Approximate values from a learned model for materials that may not exist (not first-principles results)

CaCuS₆Sn₂ (#65) by ML-DFT (r2SCAN) -> incompressibility K 59 GPa
CPbTb₃ (#221) by ML-DFT (r2SCAN) -> incompressibility K 84 GPa